Estimates, from a fitted model

# ML-estimated total thermal conductivity [W/mK]; ML-estimated ΔH_f [eV per atom]; ML-estimated atomic volume [Å³]; ML-estimated melting point [kelvin]
RbTaSe3 | 0.63 -1.10 28.5 1200
TbHF2 | 3.76 -3.14 12.05 1300
Sr2PSb2 | 2.11 -0.94 30.7 1300
LiTmGeO4 | 4.34 -2.85 12.05 1800
Cd0.92Be0.08Te (F-43m, no. 216) | 2.21 -0.49 32.3 1200
Mn2IrO6 | 15.4 -1.49 9.85 1700
B3.93CSi0.07 | 73 -0.10 7.71 2600
Rb4La2CrGe2O12 | 1.26 -2.48 17.13 1400